crystal, functional, remark, result
Sc3Co on amorphous Al2O3, ML-DFT-r2SCAN, a learned potential made the glass, unrelaxed W_sep 3.80 J/m2
melt-quenched amorphous Se77Si10W13, ML-r²SCAN+rVV10, a learned potential made the glass, Young's modulus 16.2 GPa